ZnB2Te4 (space group P-42m) was studied in ML-r2SCAN and r2SCAN+rVV10, where its static permittivity equals 11. Within ML-DFT-r2SCAN, I-WCu2Se4 is found to have a static permittivity of 7. AcF3 (space group Pmmn) was studied in ML-DFT-r2SCAN, where its static permittivity equals 14. Within ML-r2SCAN and r2SCAN+rVV10, AlGa4LiTe8 (space group P-42m) is found to have a static permittivity of 11. CaLaO4F (space group P1) was studied in ML-DFT-r2SCAN, where its static permittivity equals 12. Be4La3NdO10 (space group P1) was studied in ML-DFT-r2SCAN, where its static permittivity equals 27. Sr7Hf(BiO3)6 (space group R-3) was studied in ML-DFT-r2SCAN, where its static permittivity equals 18. CaFeF5 (space group C2/c) was studied in ML-r2SCAN+U and HSE06, where its static permittivity equals 7. CaGeTe2 (space group Pm) was studied in ML-r2SCAN and r2SCAN+rVV10, where its static permittivity equals 30. V3SrO7 (space group Pmmn) was studied in ML-DFT-r2SCAN, where its static permittivity equals 8. V2Pd3S8 (space group Pbam) was studied in ML-r2SCAN and r2SCAN+rVV10, where its static permittivity equals 14. Within ML-DFT-r2SCAN, TiCaO3 (space group R3c) is found to have a static permittivity of 50. Tc6Cr3Al6AsCl41 (space group C2) was studied in ML-r2SCAN+U+rVV10 and PBEsol+U, where its static permittivity equals 5.9. Mg2P2O7 (space group P3_121) was studied in ML-DFT-r2SCAN, where its static permittivity equals 6.4. Within ML-DFT-r2SCAN, RbTaO3 (space group C2/m) is found to have a static permittivity of 16. Within ML-r2SCAN+U and HSE06, FeCrSO5F2 (space group P1) is found to have a static permittivity of 8.